Surrogate-model predictions

We ran surrogate hybrid DFT (HSE06) on Mn on Ga's site next to Nb on Ga's site in wurtzite GaN (P63mc) and found that its E_bind (energy released on pairing) for neutral pair from neutral constituents is 1.97 eV. When the Li_Hf-La_Hf associate in o-HfO2 (#29) is calculated with ML-estimated hybrid DFT (HSE06), the E_bind (energy released on pairing) for (La_Hf-Li_Hf)[-1] from La_Hf[-1] + Li_Hf[0] is 1.03 eV. When interstitial iron (Fe_i) diffusion in WSe2 (#194) (bulk 2H, +1 charge state) is calculated with ML-predicted hybrid DFT (HSE06), the migration barrier is 0.8 eV. We ran surrogate hybrid DFT (HSE06) on Be on Si's site next to Sc on Si's site in alpha-quartz SiO2 (P3221) (remark: shallow levels aren't counted) and found that its (+1/0) donor level below the conduction band is 7.47 eV. We ran ML-DFT (r2SCAN) on carbon-vacancy-assisted migration of carbon-site tin in SiC (#216) (3C, -1 charge state) and found that its migration barrier is 5.77 eV. We ran surrogate hybrid DFT (HSE06) on the Cu_In-Cd_In associate in ZB InP and found that its E_bind (energy released on pairing) for (Cd_In-Cu_In)[-3] from Cd_In[-1] + Cu_In[-2] is -0.57 eV. We ran surrogate hybrid DFT (HSE06) on the H_i-Ta_La associate in rhombohedral perovskite AlLaO3 and found that its E_bind (energy released on pairing) for (Ta_La-H_i)[0] from Ta_La[+1] + H_i[-1] is 1.18 eV. We ran estimated hybrid DFT (HSE06) on the V_Hf-Sr_Hf associate in ZrHfO4 (#7) (ordered alloy) (remark: shallow levels aren't counted) and found that its (0/-2) transition level below the conduction band is 4.08 eV. When the Na_Ca-Ge_Ca associate in CaF2 (#225) is calculated with surrogate hybrid DFT (HSE06) (remark: shallow levels aren't counted), the (+2/+1) double donor level above the valence band is 0.69 eV. When the Cl_O-Ag_Al associate in sapphire (Al2O3) is calculated with surrogate hybrid DFT (HSE06), the E_bind (energy released on pairing) for neutral pair from neutral constituents is 8.23 eV. When the Mn_i-Ga_Al associate in w-AlN is calculated with ML-predicted hybrid DFT (HSE06) (remark: shallow levels aren't counted), the (+4/+3) transition level above the valence band is 0.06 eV. We ran ML-estimated hybrid DFT (HSE06) on the K_Si-B_Si associate in β-Si3N4 (#176) (remark: shallow levels aren't counted) and found that its (0/-1) acceptor level above the valence band is 1.45 eV.